Compound, Symmetry, Method, Bulk modulus K [GPa]
BaCa2Ta9Sn2Rh3, I-42d, ML-r²SCAN, 93